Q: What does ML-r²SCAN give for Zr3V5Mo18S30 (space group #15)?
A: The E_f is -1.0 eV/atom.

Q: What does ML-r2SCAN with HSE06 band edges give for Cl on S's site in Cu3PS4 (space group Pmn21) (remark: further charges may be stable)?
A: The E(-/0) - E_VBM is 0.9 eV.